Surrogate-model predictions

estimated r2SCAN+rVV10 run on P-3m1 Ta2C(0001) on Pnma Cs2S(100) (remark: this method failed a lab check: work of separation) finished: work of separation = 0.55 J m-2
estimated r2SCAN+rVV10 run on P-6m2 MoP(0001) on P3121 GeO2(10-10) (remark: this method failed a lab check: work of separation) finished: work of separation = 3.49 J m-2
estimated r2SCAN+rVV10 run on lithium(110)/SrGa4(103) finished: work of separation = 1.43 J m-2
estimated r2SCAN+rVV10 run on RuAl2(101)/bismuth oxyiodide (001) finished: work of separation = 0.37 J m-2
estimated r2SCAN+rVV10 run on Ti3InN(111)/cubic cadmium sulfide (110) (remark: this method failed a lab check: work of separation) finished: work of separation = 2.21 J m-2
estimated r2SCAN+rVV10 run on ditungsten carbide (010)/iron palladium (101) finished: work of separation = 3.95 J m-2
estimated r2SCAN+rVV10 run on AlGaAs2(100) [zincblende (110)]/RuIn3(101) finished: work of separation = 1.53 J m-2
estimated r2SCAN+rVV10 run on palladium(100)/cadmium germanium arsenide (101) (remark: this method failed a lab check: work of separation) finished: work of separation = 2.46 J m-2
estimated r2SCAN+rVV10 run on Ti2AlC(0001)/Sr4As2O(001) (remark: this method failed a lab check: work of separation) finished: work of separation = 1.35 J m-2
estimated r2SCAN+rVV10 run on FeNi(101)/iron diarsenide (010) (remark: this method failed a lab check: work of separation) finished: work of separation = 2.61 J m-2
estimated r2SCAN+rVV10 run on P-3m1 BaMg2Bi2(10-11) on R-3m Sr2NBr(10-14) finished: work of separation = 0.63 J m-2
estimated r2SCAN+rVV10 run on cerium(111)/cobalt disilicide (110) (remark: this method has passed no lab check, and failed one on pairs that react) finished: work of separation = 3.51 J m-2
estimated r2SCAN+rVV10 run on NbRh3(100)/β-Co(110) finished: work of separation = 4.57 J m-2
estimated r2SCAN+rVV10 run on P4/mbm Mo3B2(110) on P2/c InTaO4(110) (remark: this method failed a lab check: work of separation) finished: work of separation = 2.26 J m-2
estimated r2SCAN+rVV10 run on Fm-3m HoTe(100) on P63/mmc NbSe2(0001) finished: work of separation = 1.08 J m-2
estimated r2SCAN+rVV10 run on antimony(0001)/Cu3Sn(021) finished: work of separation = 0.8 J m-2
estimated r2SCAN+rVV10 run on SrNbO3(010)/calcium hydride iodide (001) (remark: this method failed a lab check: work of separation) finished: work of separation = 0.78 J m-2
estimated r2SCAN+rVV10 run on rhodium silicide (100)/V3S(100) finished: work of separation = 3.25 J m-2
estimated r2SCAN+rVV10 run on C2/m Nb2Se(100) on R-3c Ga2O3(10-11) (remark: this method failed a lab check: work of separation) finished: work of separation = 1.65 J m-2
estimated r2SCAN+rVV10 run on platinum manganese (110)/gallium(100) finished: work of separation = 2.94 J m-2
estimated r2SCAN+rVV10 run on CoPt(101)/manganese arsenide (10-10) finished: work of separation = 2.4 J m-2
estimated r2SCAN+rVV10 run on calcium titanate (010)/strontium tungstate (001) finished: work of separation = 1.38 J m-2
estimated r2SCAN+rVV10 run on Nb6C5(110)/indium germanate (111) (remark: this method failed a lab check: work of separation) finished: work of separation = 2.8 J m-2
estimated r2SCAN+rVV10 run on ErMg(110)/calcium hydride chloride (001) (remark: this method failed a lab check: work of separation) finished: work of separation = 0.42 J m-2